1. monoclinic Ni3IrO5 in C2/c, no. 15: ML-r²SCAN+U shear modulus G 69 GPa
2. rhombohedral CaSnN2 in R-3m, no. 166: ML-HSE06 with spin-orbit coupling where it matters, over all directions electron effective mass m* 0.264 m0
3. RuAl(110)/Ta2O5(110): ML-r²SCAN+rVV10 with HSE06 band edges Schottky barrier height for electrons 1.63 eV
4. LiTaMo2O6 in R3: ML-r²SCAN+U effective hole mass 7.9 m0
5. orthorhombic EuPtTiTe5 in Cmc21, no. 36: ML-r2SCAN plasma frequency 1.70 eV
6. monoclinic BeB2S4(010) in Pc, no. 7: ML-RPBE H adsorption energy (RPBE) 1.20 eV
7. Sc4TlTe3 in P2/c, (11-1) surface: ML-r²SCAN+rVV10 electron work function 3.50 eV
8. amorphous Ga0.9Al0.1O1.5 on monolayer MoS2: ML-r²SCAN with hybrid band edges (remark: a learned potential made the glass; this method failed a lab check) conduction band offset (CBO, Ga0.9Al0.1O1.5 relative to MoS2) 0.32 eV
9. monoclinic Hf6Nb4Ge5 in Pm, no. 6: ML-PBEsol shear modulus G 85 GPa
10. trigonal LaCr(AsO4)2 in P-3m1, no. 164: ML-r²SCAN+U+rVV10 B0 120 GPa
11. monoclinic barium cerium(IV) phosphate in C2/c, no. 15: ML-r2SCAN electron effective mass m* 43 m0
12. P-3m1 Pr2O3(0001) on Ia-3 La2O3(110): ML-r²SCAN+rVV10 with HSE06 band edges (remark: 4f levels left out) valence band offset (Pr2O3 relative to La2O3) 0.02 eV
13. orthorhombic BaLaAgS3 in Pnma, no. 62, 300 K: ML-r²SCAN+rVV10 lattice thermal conductivity κl in the absence of isotopic disorder 1.64 W/m-K
14. monoclinic Cr5S6(10-1) in C2/m, no. 12: ML-r2SCAN electron work function 4.65 eV
15. triclinic La5Gd3O12 in P1, no. 1: ML-r2SCAN estimated electronic band gap 3.89 eV
16. BaBrCuF6 in R-3: ML-r²SCAN+U (remark: without LO-TO splitting) maximum zone-center phonon frequency (no LO-TO splitting) 496 cm-1